Surrogate-model predictions

Calculations on F-43m InAs(110) on I-42d AgInSe2(101) with surrogate r2SCAN+rVV10 yield a work of separation W$_{sep}$ of 0.7 J/m^2.
Calculations on P-AuBr (001)/rhombohedral LiRhO$_2$ (10$\bar{1}$4) with surrogate r2SCAN+rVV10 yield a work of separation W$_{sep}$ of 0.5 J/m^2.
Calculations on bcc Li (100)/hexagonal ScB$_2$ (10$\bar{1}$1) with surrogate r2SCAN+rVV10 yield a work of separation W$_{sep}$ of 1.9 J/m^2.
With surrogate r2SCAN+rVV10, we obtain for hexagonal NdGa$_2$ (10$\bar{1}$1)/orthorhombic Cr$_3$C$_2$ (001) a work of separation W$_{sep}$ of 3.4 J/m^2.
Calculations on the Zr (0001)/FeSi-type CoSi (001) interface with surrogate r2SCAN+rVV10 (remark: this method has passed no lab check, and failed one on pairs that react) yield a work of separation W$_{sep}$ of 4.3 J/m^2.
With surrogate r2SCAN+rVV10, we obtain for orthorhombic Y$_3$TaO$_7$ (010)/orthorhombic K$_2$Se$_3$ (010) a work of separation W$_{sep}$ of 1 J/m^2.
Calculations on P63/mmc Cr2AlC(0001) on P-3m1 La2O3(0001) with surrogate r2SCAN+rVV10 (remark: this method failed a lab check: work of separation) yield a work of separation W$_{sep}$ of 1.7 J/m^2.
Calculations on Imm2 Cu2GeTe3(010) on P-421c Pd4S(110) with surrogate r2SCAN+rVV10 yield a work of separation W$_{sep}$ of 1.8 J/m^2.
Calculations on cubic BaZrO$_3$ (100)/cubic TiCoSb (110) with surrogate r2SCAN+rVV10 yield a work of separation W$_{sep}$ of 1.7 J/m^2.
Calculations on 413 MAX phase AlTi$_4$N$_3$ (0001)/zinc-blende ZnTe (111)A with surrogate r2SCAN+rVV10 (remark: this method failed a lab check: work of separation) yield a work of separation W$_{sep}$ of 2.3 J/m^2.
Calculations on the Cu$_3$Au (111)/rock salt-type ZrC (001) interface with surrogate r2SCAN+rVV10 (remark: this method has passed no lab check, and failed one on pairs that react) yield a work of separation W$_{sep}$ of 2.2 J/m^2.
Calculations on P4mm PbTiO3(100) on Cmc21 Bi2GeO5(110) with surrogate r2SCAN+rVV10 yield a work of separation W$_{sep}$ of 1.4 J/m^2.